# Predictions of a model fitted to DFT for real and hypothetical materials

| crystal | space group | functional | phonon free energy at 1000 K [meV per atom] |
|---|---|---|---|
| Cu₃FeCa₆F₂₂ | No. 14 | ML-r2SCAN+U | -288 |
| W₂ZnVO₈ | No. 13 | ML-r2SCAN+U | -203 |
| CoKRb₂F₆ | No. 71 | ML-r2SCAN+U | -383 |
| Y₂Se₃O₁₂ | No. 148 | ML-DFT (r2SCAN) | -241 |